Estimates from a network trained on simulations for known or invented materials

With ML-r2SCAN+rVV10, we obtain for Si24.3Hf9O66.7 glass (remark: a learned potential made the glass) a per-atom formation energy of -3.13 eV atom⁻¹.
With ML-r2SCAN+rVV10, we obtain for amorphous Ta oxynitride with 20% N (remark: a learned potential made the glass) a per-atom formation energy of -2.67 eV atom⁻¹.
Calculations on Hf29.7Ti3.7O66.7 glass with ML-r2SCAN+rVV10 (remark: a learned potential made the glass) yield a per-atom formation energy of -3.69 eV atom⁻¹.
With ML-DFT (r2SCAN), we obtain for iron-silicon-phosphorus glass (65 at.% Fe, 17 at.% Si and 18 at.% P) (remark: a learned potential made the glass) a per-atom formation energy of -0.15 eV atom⁻¹.
Calculations on Zr15.8Sr9.8Hf8.7Ca3.4O62.3 glass with ML-r2SCAN+rVV10 (remark: a learned potential made the glass) yield a per-atom formation energy of -3.58 eV atom⁻¹.
Calculations on In28.7Ga7.1Hf3.5O60.7 glass with ML-r2SCAN+rVV10 (remark: a learned potential made the glass) yield a per-atom formation energy of -2.02 eV atom⁻¹.
Calculations on Si19.6B15.4Ba6.7O37.4N21 glass with ML-r2SCAN+rVV10 (remark: a learned potential made the glass) yield a per-atom formation energy of -2.20 eV atom⁻¹.
Calculations on Zn34.5Sn5.8Ta3.1Ba1.3O55.3 glass with ML-r2SCAN+rVV10 (remark: a learned potential made the glass) yield a per-atom formation energy of -1.81 eV atom⁻¹.